Values estimated by a neural network for known or invented materials (not calculations):

When monoclinic Rb₂K₃NaI₆ (C2/m) is calculated with ML-r²SCAN+rVV10, the estimated least direct gap with spin-orbit coupling is 4.16 eV.